Neural-network predictions for possibly hypothetical materials (not calculations)

| crystal | space group | system | theory | energy required to interchange two atoms on nearby lattice sites [eV] |
|---|---|---|---|---|
| BaInReO6 | P-6c2 | Ba and Re on each other's sites, charge: 0 | ML-r²SCAN | 6.69 |
| HfRh₃ | Pm3̄m | Rh_Hf + Hf_Rh antisite pair, charge: 0 | ML-r²SCAN | 2.63 |
| TiSiS₄ | I4̄ | Ti_Si + Si_Ti antisite pair, charge: 0 | ML-r²SCAN | 0.88 |
| CaY2O4 | Pnma | Ca and Y on each other's sites, charge: 0 | ML-r²SCAN | 0.79 |
| Ba₂TiSiP₄ | I4̄2d | Ba_Ti + Ti_Ba antisite pair, charge: 0 | ML-r²SCAN | 4.07 |
| Fe7Co24Ge | R-3m | Co and Fe on each other's sites, charge: 0 | ML-r²SCAN | -0.19 |
| Zr₃O₄ | P6₃/m | Zr_O + O_Zr antisite pair, charge: 0 | ML-r²SCAN | 9.38 |
| HfSb | Pnma | Sb and Hf on each other's sites, charge: 0 | ML-r²SCAN | 4.35 |